Rough figures, taken from calculations and perturbed at random.

This section concerns Al in place of Ge or Si at the interface of Si0.75Ge0.25 on Si(001) (1.69×10¹⁴ per cm²) (remark: the alloy is an ordered stand-in), whose energy of segregation from the silicon interior to the interface in approximate r2SCAN is about -0.20 eV.
Method: approximate r2SCAN; property: metastable charge-state transition level (5+/4+) referenced to the VBM; structure: $\mathrm{Zr_{Hf}}$-$\mathrm{S_{O}}$ in monoclinic HfO$_2$; value: -0.5 eV.
In approximate r²SCAN+rVV10 with HSE06 band edges, the valence band lineup (Bi$_2$Te$_3$ measured from GaTe) associated with 1L-GaTe/1L-Bi$_2$Te$_3$ (remark: this method failed a lab check: barrier for holes) is 0.44 eV.
Q: What is the approximate HSE06 energy of segregation to the interface from within Al$_{0.25}$Ga$_{0.75}$As for Mg replacing Al or Ga at the interface of Al$_{0.25}$Ga$_{0.75}$As grown on GaAs(001) (1.56×10¹⁴ per cm²)? A: 0.0 eV.
Next is interstitial Hf ($\mathrm{Hf_{i}}$) diffusion in O3 Y2 (#206, bixbyite, 2+ charge state), where approximate r2SCAN puts the migration barrier for 3D diffusion at about 2.0 eV.
